formula  space group  method  hydrostatic bulk modulus [GPa]
Li15Zr2Cd21Ga3Pt  P63/mmc  ML-r2SCAN  50